Values estimated by a neural network for real and hypothetical materials

Ba2CeTiO6 (barium cerium titanium oxide) [C2/m]
functional: ML-r²SCAN
remark: without LO-TO splitting
ω_max(Γ): 747 cm⁻¹

Pm-3m RuAl(100) on Fm-3m LiBr(100)
functional: ML-r²SCAN+rVV10
remark: this method failed a lab check
work of separation: 1.03 J/m2

intermetallic Sr2Pd2In [C2/c], (101) slab
functional: ML-r²SCAN
work function: 3.05 eV

Ti(0001) on an InS(010) substrate
functional: ML-r²SCAN+rVV10 with HSE06 band edges
remark: this method failed a lab check
n-type SBH: 0.74 eV

C10H9Cl4N3Pt [P21/m]
functional: ML-r²SCAN+rVV10
electron band mass: 3.1 m₀

LiBNF5 [Pbca]
functional: ML-r²SCAN+rVV10
electron band mass: 14.9 m₀

SmCoN (samarium cobalt nitride) [P42/mmc], (111) slab
functional: ML-GGA-PBEsol
surface energy: 1.68 J/m2

K2AuP [Cmcm], Ca on P's site, in the growth that favours it most
functional: ML-r²SCAN+rVV10 with HSE06 band edges
remark: further charges may be stable
formation energy with the Fermi level at midgap: 2.30 eV

Ti6Sc6TeP2S [Cm]
functional: ML-r²SCAN
heat of formation: -0.85 eV per atom

intermetallic NiRe2 [P63/mmc]
functional: ML-r²SCAN
B0: 340 GPa

Ti0.74Al0.22B0.04 metallic glass
functional: ML-r²SCAN
remark: a learned potential made the glass
density: 4.18 g/cc

intermetallic Sr4PdRe2 [C2/m]
functional: ML-r²SCAN
B0: 30.9 GPa

ZnS2O6F2 [R-3], (0001) surface
functional: ML-r²SCAN
surface energy: 0.10 J/m2

MgAg8Sn2 [C2/m], (001) surface
functional: ML-r²SCAN
surface energy: 0.74 J/m2

amorphous SiO2/HfO2 stack with an oxide layer whose cations are 50% actinium and 50% vanadium at a combined areal density of 3.6×10¹⁴ cm⁻²
functional: ML-r²SCAN
remark: a learned potential made the glass; this method failed a lab check; the HfO2 is largely crystalline
threshold voltage shift: -0.407 V

FrPdAlF6 (francium palladium aluminum fluoride) [Pnma]
functional: ML-r²SCAN
remark: without LO-TO splitting
ω_max(Γ): 665 cm⁻¹